Surrogate-model predictions

monoclinic hafnium oxide, Zr_Hf–Be_Hf pair by ML-predicted hybrid DFT (HSE06) -> binding energy (neutral pair from neutral constituents, > 0 is attractive) 0.14 eV